Surrogate-model predictions

When Br migration by the vacancy mechanism in SnO (space group P4/nmm) (tetragonal, on O's site, paired with a vacancy of O, charge +3) is calculated with surrogate r2SCAN meta-GGA, the migration barrier is 1.41 eV. We ran ML-estimated HSE06 hybrid DFT on a defect pair of a gallium self-interstitial and oxygen-site tellurium in beta-Ga2O3 (space group C2/m, monoclinic) and found that its complex binding energy for (Te_{O}–Ga_{i})^+7 formed from Te_{O}^+4 + Ga_{i}^+3 (positive = bound) is -2.3 eV. When interstitial Cl next to interstitial Co in 3C-SiC (space group F-43m) is calculated with ML-estimated HSE06 hybrid DFT, the complex binding energy for (Cl_{i}–Co_{i})^+3 formed from Cl_{i}^+1 + Co_{i}^+2 (positive = bound) is -0.53 eV. We ran ML-predicted HSE06 hybrid DFT on a defect pair of interstitial iron and oxygen-site fluorine in hexagonal La2O3 (space group P-3m1, trigonal) (remark: shallow levels aren't counted) and found that its trap level Et − Ev (+3/+2) is 2.31 eV. When a defect pair of a silicon vacancy and silicon-site magnesium in α-quartz SiO2 is calculated with surrogate HSE06 hybrid DFT (remark: shallow levels aren't counted), the trap depth Ec − Et (0/−1) is 4.86 eV. We ran ML-HSE06 hybrid DFT on a defect pair of indium-site silicon and indium-site lithium in bixbyite In2O3 and found that its complex binding energy for (Li_{In}–Si_{In})^-1 formed from Li_{In}^-2 + Si_{In}^+1 (positive = bound) is 1.09 eV. We ran surrogate HSE06 hybrid DFT on a defect pair of interstitial hydrogen and aluminum-site yttrium in α-Al2O3 and found that its complex binding energy for (Y_{Al}–H_{i})^-1 formed from Y_{Al}^0 + H_{i}^-1 (positive = bound) is 0.45 eV. When a defect pair of hafnium-site magnesium and hafnium-site lutetium in polar orthorhombic HfO2 (space group Pca21, orthorhombic) is calculated with surrogate HSE06 hybrid DFT, the complex binding energy for (Lu_{Hf}–Mg_{Hf})^-1 formed from Lu_{Hf}^-1 + Mg_{Hf}^0 (positive = bound) is 0.6 eV. We ran ML-predicted HSE06 hybrid DFT on a defect pair of yttrium-site hafnium and yttrium-site copper in cubic Y2O3 (space group Ia-3, cubic) and found that its complex binding energy for (Cu_{Y}–Hf_{Y})^-2 formed from Cu_{Y}^-2 + Hf_{Y}^0 (positive = bound) is 0.41 eV. We ran ML-estimated r2SCAN meta-GGA on interstitial chromium (Cr_{i}) diffusion in cuprite Cu2O (3+ charge state) and found that its migration barrier is 0.83 eV. We ran estimated HSE06 hybrid DFT on a defect pair of oxygen-site phosphorus and tin-site iron in rutile SnO2 and found that its complex binding energy for Fermi energy at the valence band edge (positive = bound) is -0.18 eV. We ran ML-predicted HSE06 hybrid DFT on a defect pair of a substitutional oxygen impurity and a substitutional indium impurity in Ge and found that its complex binding energy for (In_{Ge}–O_{Ge})^-1 formed from In_{Ge}^-1 + O_{Ge}^0 (positive = bound) is 1.18 eV.